compound & symmetry & system & method & remark & result \\
\hline
amorphous Ag$_{28}$Ge$_{6}$Y$_{66}$ alloy & - & - & ML-r2SCAN+rVV10 & a learned potential made the glass & formation energy -0.20 eV/atom \\
(001)-oriented Mg$_{2}$CdBi$_{2}$ surface & P2$_{1}$/m & - & ML-r2SCAN+rVV10 & - & work function 4.20 eV \\
ZrNO4 & P21/m & Zr and N on each other's sites, charge: 0 & ML-r2SCAN & - & energy to exchange two nearby atoms 3.81 eV \\
CoRh6Te & I4/mmm & - & ML-r2SCAN & - & phonon-limited resistivity at 300 K 29.6 μΩ cm \\
a-Ga$_{9}$Ge$_{21}$In$_{27}$Te$_{43}$ & - & - & ML-r2SCAN & a learned potential made the glass & static dielectric constant 26.5 \\
amorphous Ni88Si12 oxide & - & - & ML-r2SCAN+rVV10 & a learned potential made the glass & density 5.14 g/cm³ \\
Ra$_{2}$FeH$_{6}$ & Fm$\bar{3}$m & - & ML-r2SCAN & - & predicted band gap 1.64 eV \\
RhPd3Pt4 & I4/mmm & - & ML-r2SCAN & - & shear modulus 74 GPa \\
KLi2TaSi4O12 & C2 & - & ML-r2SCAN & - & hole mass 6.0 m_e \\
Pd(110)/hexagonal MoTe$_{2}$(0001) junction & - & - & ML-r2SCAN+rVV10 & this method failed a lab check & work of separation 1.65 J/m² \\
(100)-oriented ScRe$_{2}$ surface & Pnma & - & ML-r2SCAN & - & surface energy 2.69 J/m2 \\
Pnma TaVO5(101) on I4/mmm SrO2(001) & - & - & ML-r2SCAN+rVV10 & this method failed a lab check & work of separation 0.39 J/m² \\